Rough figures, taken from calculations and perturbed at random.

Evaluating the upper bound on the migration barrier (in all three dimensions) for B migration by the interstitial mechanism in SiC (P63mc, 4H, charge +1) with approximate r2SCAN gives 1.29 eV.
In the approximate PBE0 description of the Al-Si pair (Al_Ge–Si_Ge) in hexagonal germanium oxide, the transition level above valence band (0/-1) is about 2.0 eV.
The predicted binding energy (positive if they attract) (between neutral defects) for the As-F pair (As_Si–F_i) in zinc-blende Si0.5Ge0.5 (#216, an ordered alloy) (remark: F_i can rearrange into a lower defect), using approximate HSE06, is 1.19 eV.
For Ag hopping between interstitial positions in θ-aluminium oxide (1+ charge state) (remark: The lowest form's or the saddle's largest moves, in the smaller cell and then in HSE06, add up to over 0.8 Å, so HSE06's value is less sure), the migration barrier (along [0 1 0]) expected from approximate HSE06 is 0.29 eV.
Note that the approximate HSE06 metastable transition level above valence band (+1/0) for the F-N pair (F_O–N_i) in monoclinic hafnium dioxide (#14) (remark: F_O–N_i can rearrange into a lower defect) is about 2.11 eV.
Entry for 1L-W0.5Mo0.5S2/1L-PtSeS (remark: this method failed a lab check: barrier for holes): approximate r2SCAN+rVV10 with HSE06 band edges hole barrier from the lower sheet into the upper = about -0.78 eV.
Estimated transition level above valence band (-1/-2) for the Ga-vacancy pair (Ga_Zn–V_In) in monoclinic indium gallium zinc oxide (#10, an ordered alloy) (remark: Ga_Zn–v_In can rearrange into a lower defect) (approximate HSE06): 1.4 eV.
